Estimated by a model fitted to DFT

formula; method; remark; result
Fd-3m C(110) covered by P-3m1 ZrS2(0001); ML-estimated r2SCAN+rVV10; -; interface separation energy 0.32 J/m2
I4/mmm SrGa4(101) on P63/mcm Ti5Si3(10-10); ML-estimated r2SCAN+rVV10; -; interface separation energy 3.04 J/m2
Im-3m W(100) covered by P6_3/mmc TiSe(10-10); ML-estimated r2SCAN+rVV10; -; interface separation energy 3.5 J/m2
P6_3/mmc AgAlO2(10-10) covered by Pm-3m BaNbO3(110); ML-estimated r2SCAN+rVV10; this method failed a lab check: work of separation; interface separation energy 0.94 J/m2
Pm-3m TmIn3(100) covered by I4/mmm HfH2(112); ML-estimated r2SCAN+rVV10; -; interface separation energy 2.13 J/m2
I4/mmm Ba4As2O(101) covered by F-43m BeSe(110); ML-estimated r2SCAN+rVV10; -; interface separation energy 0.68 J/m2
R-3m RbLuO2(0001) on P63mc CdBr2(0001) [4H polytype]; ML-estimated r2SCAN+rVV10; -; interface separation energy 0.26 J/m2
P-31m Ta2N(10-10) covered by Cmmm Nb5B6(010); ML-estimated r2SCAN+rVV10; -; interface separation energy 4.29 J/m2
I4_1md NbAs(101) covered by Im-3m Cs(110); ML-estimated r2SCAN+rVV10; -; interface separation energy 1.25 J/m2
P6_3/mmc Ti(0001) covered by Cmcm HfTe5(021); ML-estimated r2SCAN+rVV10; -; interface separation energy 2.83 J/m2
Pm-3m NiAl(111) on R-3m RbDyS2(0001); ML-estimated r2SCAN+rVV10; this method failed a lab check: work of separation; interface separation energy 0.4 J/m2
CoSi(110) (FeSi type)–Bi(0001) interface; ML-estimated r2SCAN+rVV10; this method has passed no lab check, and failed one on pairs that react; work of interfacial separation per unit area 0.81 J/m2
I4/mmm TaNi2(001) covered by Fm-3m Ir(100); ML-estimated r2SCAN+rVV10; -; interface separation energy 5.56 J/m2
R-3m PdCoO2(01-12) covered by Fm-3m NiSi2(110); ML-estimated r2SCAN+rVV10; -; interface separation energy 2.07 J/m2
Fm-3m MgO(100) covered by I4/mmm Y2BiO2(001); ML-estimated r2SCAN+rVV10; this method failed a lab check: work of separation; interface separation energy 0.47 J/m2
P-3m1 HfS2(0001) covered by Pm-3m TiTc(111); ML-estimated r2SCAN+rVV10; this method failed a lab check: work of separation; interface separation energy 1.96 J/m2
Pnma PtSi(101) covered by Cmcm TaB(111); ML-estimated r2SCAN+rVV10; -; interface separation energy 3.59 J/m2
Pm-3m YPd3(110) covered by Pm-3n Mo3Ge(110); ML-estimated r2SCAN+rVV10; -; interface separation energy 4.28 J/m2
Fm-3m KF(100) covered by Fd-3m LuRh2(100); ML-estimated r2SCAN+rVV10; this method failed a lab check: work of separation; interface separation energy 0.98 J/m2
Fm-3m Co2MnGa(100) on R-3m Ba3V2O8(01-12); ML-estimated r2SCAN+rVV10; this method failed a lab check: work of separation; interface separation energy 1.07 J/m2
Pnma CaSnO3(100) covered by P-3m1 Co2AlSi2(11-20); ML-estimated r2SCAN+rVV10; this method failed a lab check: work of separation; interface separation energy 1.75 J/m2
F-43m ZnS(110) covered by P-3m1 Ti2O(0001); ML-estimated r2SCAN+rVV10; this method failed a lab check: work of separation; interface separation energy 2.74 J/m2
Fm-3m CdF2(111) covered by R-3m Ba2NF(0001); ML-estimated r2SCAN+rVV10; -; interface separation energy 1.34 J/m2
Fm-3m CoSi2(110) covered by Pnnm CrB4(101); ML-estimated r2SCAN+rVV10; -; interface separation energy 3.37 J/m2